# Neural-network predictions for known or invented materials (not first-principles results)

Calculations on Zn₅(AsO₄)₃F [P6₃/m] with ML-DFT-r2SCAN yield an electron effective mass along c of 0.32 mₑ.

Calculations on KBa3NbO6 [R-3c] with ML-DFT-r2SCAN yield an electron effective mass along c of 1.12 mₑ.

With ML-DFT-r2SCAN, we obtain for Ca₂SrAl₆O₁₂ [R3̄c] an electron effective mass along c of 0.44 mₑ.

With ML-DFT-r2SCAN, we obtain for SrLi₂Sm₆OsRuO₁₇ [P1̄] an electron effective mass along c of 6.7 mₑ.

Calculations on Fr3P2Br9 [P-3m1] with ML-r2SCAN+rVV10 yield an electron effective mass along c of 0.51 mₑ.

With ML-DFT-r2SCAN, we obtain for CaSbO₂Cl [Cmcm] an electron effective mass along c of 0.52 mₑ.

With ML-DFT-r2SCAN, we obtain for K2Cu2HfSe4 [C2/m] an electron effective mass along c of 1.19 mₑ.

With ML-DFT-r2SCAN, we obtain for NaCuC₂ [P4/mmm] an electron effective mass along c of 0.185 mₑ.